PbWO4(001)/Cr(110) interface | ML-r2SCAN+rVV10 (remark: this method failed a lab check) | work of separation W_sep: 1.5 J m-2